Estimated by a model fitted to DFT

Compound  Symmetry  Case  Functional  Remark  Result
wurtzite gallium(III) nitride  #186  interstitial H atom complexed with an interstitial Mn atom (H_{i}–Mn_{i})  ML-estimated HSE06  shallow levels aren't counted  trap depth E_c − E_t (0/-) 0.11 eV
monoclinic ZrO2  P21/c  Sr on Zr's site next to interstitial K  ML-predicted HSE06  shallow levels aren't counted  trap depth E_c − E_t (+/-) 4.04 eV
cubic zinc telluride  -  Cl incorporated on the Te sublattice complexed with Y incorporated on the Zn sublattice (ClTe–YZn)  estimated HSE06  shallow levels aren't counted  trap depth E_c − E_t (2+/0) 0.9 eV
sinoite (disilicon dinitride oxide)  -  interstitial F atom complexed with an interstitial Li atom (F_{i}–Li_{i})  ML-HSE06  shallow levels aren't counted  donor ionization energy (+/0) 6.32 eV
zinc-blende indium(III) phosphide  #216  As incorporated on the In sublattice complexed with Zn incorporated on the In sublattice (AsIn–ZnIn)  ML-predicted HSE06  shallow levels aren't counted  donor ionization energy (+/0) 0.46 eV
α-quartz silicon dioxide  #154  N incorporated on the O sublattice complexed with a Si vacancy (NO–VSi)  surrogate HSE06  shallow levels aren't counted  trap depth E_c − E_t (3-/5-) 0.63 eV
beta-Ga2O3  C2/m  La on Ga's site next to Si on O's site  ML-estimated HSE06  shallow levels aren't counted  donor ionization energy (+/0) 1.45 eV
beta-silicon nitride  -  I incorporated on the N sublattice complexed with La incorporated on the Si sublattice (IN–LaSi)  ML-estimated HSE06  shallow levels aren't counted  trap depth E_c − E_t (2+/+) 5.36 eV
2H-tungsten disulphide  #194  Al incorporated on the W sublattice complexed with C incorporated on the S sublattice (AlW–CS)  ML-predicted HSE06  shallow levels aren't counted  trap depth E_c − E_t (2-/3-) 0.48 eV
4H-silicon carbide  -  Cr incorporated on the C sublattice complexed with Sb incorporated on the Si sublattice (CrC–SbSi)  ML-estimated HSE06  shallow levels aren't counted  trap depth E_c − E_t (2+/+) 2.16 eV
cubic boron nitride  #216  Mo incorporated on the B sublattice complexed with Si incorporated on the B sublattice (MoB–SiB)  ML-estimated HSE06  shallow levels aren't counted  trap depth E_c − E_t (0/-) 0.4 eV
wurtzite aluminum nitride  -  Al-on-N antisite defect complexed with Ca incorporated on the Al sublattice (AlN–CaAl)  estimated HSE06  shallow levels aren't counted  trap depth E_c − E_t (2-/3-) 0.28 eV
orthorhombic hafnia  #29  Al incorporated on the Hf sublattice complexed with P incorporated on the O sublattice (AlHf–PO)  ML-HSE06  shallow levels aren't counted  trap depth E_c − E_t (6+/4+) 4.64 eV
diamond (carbon)  -  substitutional Be impurity complexed with a substitutional W impurity (BeC–WC)  ML-predicted HSE06  shallow levels aren't counted  trap depth E_c − E_t (0/-) 1.09 eV
cubic yttria  -  Ca incorporated on the Y sublattice complexed with Sr incorporated on the Y sublattice (CaY–SrY)  surrogate HSE06  shallow levels aren't counted  trap depth E_c − E_t (-/2-) 4.61 eV
anatase titania  -  Fe incorporated on the Ti sublattice complexed with Sr incorporated on the Ti sublattice (FeTi–SrTi)  ML-predicted HSE06  shallow levels aren't counted  trap depth E_c − E_t (0/-) 2.24 eV